# Properties predicted by machine learning (not calculations)

When the (11-20) Sr4TiZnPtO9 surface [R3c] is calculated with ML-DFT (r2SCAN), the surface energy is 1.08 J/m².
When the (001) Hf2CoAl3 surface [P-4m2] is calculated with ML-DFT (r2SCAN), the surface energy is 1.92 J/m².
When the (105) LaPt3Si surface [I4mm] is calculated with ML-DFT (r2SCAN), the surface energy is 1.33 J/m².
When the (01-15) TlAgTe2Se4 surface [R-3m] is calculated with ML-r2SCAN+rVV10, the surface energy is 0.33 J/m².
We ran ML-DFT (r2SCAN) on the (101) Mn7I9 surface [I4/mmm] and found that its surface energy is 0.10 J/m².
When the (100) Al2ZnSn2GeS8 surface [Pna21] is calculated with ML-r2SCAN+rVV10, the surface energy is 0.41 J/m².
We ran ML-DFT (r2SCAN) on the (110) AgAuSn2 surface [Fm-3m] and found that its surface energy is 0.42 J/m².
When the (01-15) Ti2CBi2 surface [R-3m] is calculated with ML-r2SCAN+rVV10, the surface energy is 0.75 J/m².